Learned estimates of DFT results for real and hypothetical materials (not first-principles results)

BaSrTa4O12 (P4/mmm), (001) surface, from the bulk band edges | ML-r2SCAN | EA 3.11 eV
Cs2InBTe5 (Cc), (33-1) slab, from the bulk band edges | ML-HSE06 | EA 2.77 eV
RaCuO2 (Cmcm), (110) slab, from the bulk band edges | ML-HSE06 | EA 0.98 eV
RaNd2PtO5 (P4/mbm), (101) surface, from the bulk band edges | ML-HSE06 (remark: 4f levels left out) | EA 1.01 eV
ErTaO4 (I4_1/amd), (001) slab, from the bulk band edges | ML-HSE06 (remark: 4f levels left out) | EA 2.81 eV
CdZn2Te3 (Cc), (33-1) slab, from the bulk band edges | ML-HSE06 | EA 3.62 eV
BaZnSiO4 (Imma), (110) slab, from the bulk band edges | ML-r2SCAN | EA 2.27 eV
LiBiTe2 (R-3), (10-11) slab, from the bulk band edges | ML-r2SCAN | EA 3.81 eV
LiVWO6 (P-1), (111) slab, from the bulk band edges | ML-HSE06 | EA 4.84 eV
ZnScAlO4 (Cmcm), (100) slab, from the bulk band edges | ML-r2SCAN | EA 2.58 eV
Pd(SeO3)2 (P2_1/c), (011) slab, from the bulk band edges | ML-r2SCAN | EA 6.69 eV
MnCr2S4 (C2/m), (110) slab, from the bulk band edges | ML-HSE06 | EA 4.22 eV
CaMg7Mo2Br8N14 (Fd-3m), (111) surface, from the bulk band edges | ML-HSE06 | EA 4.06 eV
BaCa(O2)2 (P2_1/c), (10-1) slab, from the bulk band edges | ML-r2SCAN | EA 0.83 eV
Sr6TaO8 (P2_12_12), (010) slab, from the bulk band edges | ML-HSE06 | EA 1.37 eV
C14H12CdN6O2S2 (P2_1/c), (10-1) slab, from the bulk band edges | ML-HSE06 | EA 2.77 eV
Lu2SnO4 (Immm), (031) slab, from the bulk band edges | ML-r2SCAN | EA 2.84 eV
Sr3MgGe2O8 (P-3m1), (10-12) slab, from the bulk band edges | ML-HSE06 | EA 1.48 eV
Hg2CdZnS4 (I-42m), (110) slab, from the bulk band edges | ML-HSE06 | EA 5.08 eV
Cu3NbTe3Se (R3m), (11-20) slab, from the bulk band edges | ML-r2SCAN+rVV10 | EA 3.43 eV
Li2Si2O5 (P2_1/c), (10-1) slab, from the bulk band edges | ML-r2SCAN | EA 1.59 eV
Li8Cu3P9O33 (Cc), (010) slab, from the bulk band edges | ML-r2SCAN | EA 6.96 eV
PrNbO4 (I4_1/a), (112) slab, from the bulk band edges | ML-HSE06 (remark: 4f levels left out) | EA 2.45 eV
Na3Sb (Fm-3m), (100) slab, from the bulk band edges | ML-r2SCAN+rVV10 | EA 1.55 eV